Values estimated by a neural network for real and hypothetical materials (not first-principles results)

We ran an ML model of a dielectric-dependent hybrid with spin–orbit coupling on Ca0.5Pb0.5ZrO3/SrSnO3 on PbSnO3(001) (remark: this method failed a lab check) and found that its hole barrier from the first layer into the second is 1.63 eV. When ZrZnCoSi2 (Cmmm) is calculated with ML-r2SCAN, the plasma frequency is 3.62 eV. When WTe2(001) [Pmn21] deposited on BeTe(110) [F-43m] is calculated with ML-r²SCAN+rVV10 with HSE06 band edges (remark: this method failed a lab check), the electron barrier is 1.43 eV. We ran ML-r²SCAN+rVV10 with HSE06 band edges on the interface between Cu3Au(111) and B2O3(01−11) (trigonal boria structure) and found that its electron barrier is 3.39 eV. We ran ML-r²SCAN+rVV10 with HSE06 band edges on WS2 monolayer contacted by Cd(10-10) (remark: this method failed a lab check) and found that its electron barrier is 0.49 eV. We ran ML-r²SCAN+rVV10 on Sn2ZnTi4Se13 (I4/m, tetragonal) (T = 300 K) and found that its isotopically pure lattice thermal conductivity is 2.06 W/(m K). When the (010) surface of Zn2CdTeS2 (Cmc21, orthorhombic) is calculated with ML-r²SCAN+rVV10, the ionization potential is 5.96 eV. When the (101) surface of AlY4Ge8 (Pmm2, orthorhombic) is calculated with ML-r2SCAN, the work function is 4.09 eV. We ran ML-r²SCAN with HSE06 band edges on Re2P deposited on AlSb(001) (remark: this method failed a lab check) and found that its electron barrier is 0.97 eV. When amorphous Si46Ga37Ni17 oxide is calculated with ML-r2SCAN (remark: a learned potential made the glass), the static dielectric constant is 6.84. When V5Zn2BiAs4S14O6 (Cc) is calculated with ML-r²SCAN+U, the mean electron mass is 6.1 electron masses. We ran ML-RPBE on the (10-12) surface of Au2PTe3 (P-3m1) and found that its adsorption energy of H by RPBE is 0.03 eV. We ran ML-r²SCAN+U on neutral V_O in CaMnCoP2O8 (P-1, triclinic) (O-rich growth conditions) and found that its defect formation energy is 4.71 eV. When BiSrO2Cl (P21/c, monoclinic) is calculated with ML-r2SCAN, the electronic permittivity by r2SCAN is 3.69. When amorphous AsSbTe (atomic ratio As:Sb:Te = 47:13:40) is calculated with ML-r²SCAN+D3 (remark: a learned potential made the glass), the formation energy is 0.10 eV/atom. When AlOs3Hf4 (Im-3m, cubic) is calculated with ML-r2SCAN, the bulk modulus is 202 GPa. When V_Si in CdCu2SiSe2S2 (Fmm2, orthorhombic) is calculated with ML-HSE06 (remark: further charges may be stable), the transition level above valence band (+1/0) is 0.65 eV. When Au3Cu deposited on diamond(110) is calculated with ML-r²SCAN with HSE06 band edges (remark: this method failed a lab check), the electron barrier is 3.85 eV. When V5CrMg24O30 (P1, triclinic) is calculated with ML-r²SCAN+U (remark: without LO-TO splitting), the top optical phonon is 650 cm⁻¹. We ran ML-r²SCAN+rVV10 on P63/mmc Ti2InN(0001) on P-4m2 InGaAs2(100) [zincblende (110)] (remark: this method failed a lab check) and found that its work of separation is 2.98 J/m². We ran ML-r2SCAN on LiPd6Mn (Fm-3m, cubic) and found that its plasma frequency is 4.67 eV. We ran ML-r2SCAN on the (101) surface of Sc3LaBa (Cmcm, orthorhombic) and found that its work function is 2.82 eV. We ran ML-r²SCAN+rVV10 on the interface between Ni(001) and N-terminated Ta2N(0001) (ε-Fe2N structure) (remark: this method failed a lab check) and found that its work of separation is 3.11 J/m². When As(0001) [R-3m] deposited on SrSi6N8(010) [Imm2] is calculated with ML-r²SCAN+rVV10 with HSE06 band edges (remark: this method failed a lab check), the electron barrier is 2.13 eV.